Estimated by a model fitted to DFT

Compound	Symmetry	System	Theory	Remark	Result
m-ZrO$_{2}$	-	Ag–Lu complex (AgZr–LuZr)	estimated HSE06	shallow levels aren't counted	(0/1-) level relative to the valence band maximum 0.86 eV
3C-SiC	F-43m	Mg on Si's site next to interstitial Cl	estimated HSE06	shallow levels aren't counted	(0/1-) level relative to the valence band maximum 0.8 eV
HfSiO4	I41/amd	Ga on Si's site next to interstitial Cl	estimated HSE06	shallow levels aren't counted	(2+/1+) level relative to the valence band maximum 0.34 eV
Si2N2O	Cmc21	O on Si's site next to Te on N's site	estimated HSE06	shallow levels aren't counted	(1+/0) level relative to the valence band maximum 2.94 eV
wurtzite AlN	P63mc	Zr on Al's site next to interstitial Mn	surrogate HSE06	shallow levels aren't counted	(0/1-) level relative to the valence band maximum 5.04 eV
α-quartz SiO2	P3221	As on Si's site next to Be on Si's site	surrogate HSE06	shallow levels aren't counted	(1-/3-) level relative to the valence band maximum 6.36 eV
ordered Hf$_{0.5}$Zr$_{0.5}$O$_{2}$	#7	Be–Mn complex (Be$_\text{i}$–Mn$_\text{i}$), an ordered alloy	ML-HSE06	shallow levels aren't counted	(2+/1+) level relative to the valence band maximum 3.82 eV
sapphire (Al$_{2}$O$_{3}$)	-	Li–vacancy complex (LiAl–VO)	estimated HSE06	shallow levels aren't counted	(1-/2-) level relative to the valence band maximum 5.27 eV